According to ML-r2SCAN with hybrid band edges, an amorphous SixGe1−xO2 (x = 0.7) gate dielectric on InAs (remark: a learned potential made the glass; this method failed a lab check) has an electron barrier height of 4.1 eV.
At the ML-HSE06 hybrid DFT level, ErSc3Sb2IBr3 [P1] (remark: 4f levels left out) shows an estimated E_g of 0.1 eV.
At the ML-HSE06 hybrid DFT level, DyYHfO5 [Pnma] shows an ε_∞ of 3.8.
At the ML-HSE06 hybrid DFT level, P on O's site in Ca2GaO2P [Cmc21] (remark: further charges may be stable) shows a transition level ε(+/0) measured from the VBM of 0.7 eV.